Surrogate-model predictions

* monoclinic HfO<sub>2</sub> [P2<sub>1</sub>/c, monoclinic], iron-iodine pair (Fe<sub>Hf</sub>–I<sub>O</sub>): estimated hybrid DFT (HSE06) binding energy of the complex (positive if bound) for (Fe<sub>Hf</sub>-I<sub>O</sub>)<sup>6+</sup> from Fe<sub>Hf</sub><sup>+</sup> + I<sub>O</sub><sup>5+</sup> 1.32 eV
* C [Fd-3m], B on C's site next to interstitial F: ML-estimated hybrid DFT (HSE06) binding energy of the complex (positive if bound) for (B<sub>C</sub>-F<sub>i</sub>)<sup>-</sup> from B<sub>C</sub><sup>-</sup> + F<sub>i</sub><sup>-</sup> + h⁺ 0.28 eV
* GaN, tin-yttrium pair (Sn<sub>Ga</sub>–Y<sub>Ga</sub>): surrogate hybrid DFT (HSE06) binding energy of the complex (positive if bound) for (Sn<sub>Ga</sub>-Y<sub>Ga</sub>)<sup>+</sup> from Sn<sub>Ga</sub><sup>+</sup> + Y<sub>Ga</sub><sup>0</sup> -0.03 eV
* theta-Al<sub>2</sub>O<sub>3</sub>, arsenic-vacancy pair (As<sub>O</sub>–V<sub>Al</sub>): ML-predicted hybrid DFT (HSE06) binding energy of the complex (positive if bound) for (As<sub>O</sub>-V<sub>Al</sub>)<sup>2+</sup> from As<sub>O</sub><sup>2+</sup> + V<sub>Al</sub><sup>0</sup> 7.51 eV
* rutile (TiO<sub>2</sub>), silicon-zirconium pair (Si<sub>Ti</sub>–Zr<sub>Ti</sub>): ML-hybrid DFT (HSE06) binding energy of the complex (positive if bound) for neutral defects -0.03 eV
* bixbyite In<sub>2</sub>O<sub>3</sub> [Ia-3, cubic], tin-tantalum pair (Sn<sub>In</sub>–Ta<sub>In</sub>): ML-hybrid DFT (HSE06) binding energy of the complex (positive if bound) for n-type limit, E<sub>F</sub> = E<sub>c</sub> -0.63 eV
* 3C-SiC [F-43m, cubic], boron-chlorine pair (B<sub>Si</sub>–Cl<sub>C</sub>): ML-estimated hybrid DFT (HSE06) binding energy of the complex (positive if bound) for neutral defects 4.03 eV
* Si, boron substitutional adjacent to a vanadium interstitial defect: ML-estimated hybrid DFT (HSE06) binding energy of the complex (positive if bound) for neutral defects 1.54 eV
* low quartz (SiO<sub>2</sub>), aluminum-barium pair (Al<sub>Si</sub>–Ba<sub>Si</sub>): ML-estimated hybrid DFT (HSE06) binding energy of the complex (positive if bound) for (Al<sub>Si</sub>-Ba<sub>Si</sub>)<sup>3-</sup> from Al<sub>Si</sub><sup>-</sup> + Ba<sub>Si</sub><sup>2-</sup> -1.68 eV
* MgO, bromine-manganese pair (Br<sub>O</sub>–Mn<sub>i</sub>): ML-predicted hybrid DFT (HSE06) binding energy of the complex (positive if bound) for neutral defects 1.27 eV
* zinc-blende Si<sub>0.5</sub>Ge<sub>0.5</sub>, chromium-oxygen pair (Cr<sub>i</sub>–O<sub>i</sub>), alloy in an ordered configuration: estimated hybrid DFT (HSE06) binding energy of the complex (positive if bound) for (Cr<sub>i</sub>-O<sub>i</sub>)<sup>+</sup> from Cr<sub>i</sub><sup>+</sup> + O<sub>i</sub><sup>0</sup> 0.5 eV
* GaAs, tin-titanium pair (Sn<sub>Ga</sub>–Ti<sub>Ga</sub>): ML-estimated hybrid DFT (HSE06) binding energy of the complex (positive if bound) for neutral defects 0.01 eV